{"formula": "K2TiGe3O9", "sg": "R3", "xc": "ML-HSE06 hybrid DFT", "estimated band gap with spin-orbit coupling [eV]": 5.2}
{"formula": "Ta12SO33", "sg": "C2", "xc": "ML-HSE06 hybrid DFT", "estimated band gap with spin-orbit coupling [eV]": 4.1}
{"formula": "Y4Si3O12", "sg": "P21212", "xc": "ML-HSE06 hybrid DFT", "estimated band gap with spin-orbit coupling [eV]": 6.6}
{"formula": "Sr2YbTaO6", "sg": "P21/c", "xc": "ML-r2SCAN meta-GGA", "estimated band gap with spin-orbit coupling [eV]": 0.8}